Estimates, from a fitted model

For each compound: ML-estimated band-gap energy [electron-volts]; ML-estimated shear modulus [GPa]; ML-estimated heat of formation [eV/atom]; ML-estimated coefficient of linear thermal expansion [10⁻⁶ K⁻¹]
Cs4SbH3Se7 is 1.89 5.5 -0.72 29
tetragonal Cu1.97Ag0.08Mn0.98Sn0.99Se4 (I-42m) is 1.21 20 -0.46 8.0
Ba3N2 is 0.82 14 -0.67 16
Ce2SCl2O11 is 3.76 16 -1.81 19
CeWSe4 is 0.82 24 -1.10 12
PrMgAsO is 1.95 49 -2.23 12
ZnGeGaN2.97C0.03 is 3.07 100 -0.49 4.7
Gd1.3Eu0.7O3 is 3.98 61 -3.68 8
Mg4B2N4O is 4.44 48 -1.47 7.7
RbEr2Li3Se5 is 2.37 23 -1.75 19
orthorhombic La0.15I0.85 (Cmce) is 1.95 5.6 -0.99 33
orthorhombic Ba0.9Cs0.1Fe2Se3 (Cmcm) is 0.33 14 -1.00 17
Ti1.9Si0.1O3 is 0.43 80 -3.15 10
As2Pd2.2Sn0.8S8 is 1.58 14 -0.32 15
Y(AgSe)3 is 1.11 20 -0.84 15
cubic V1.99P0.01Sn2O7 (Fd-3m) is 1.74 90 -2.23 7.2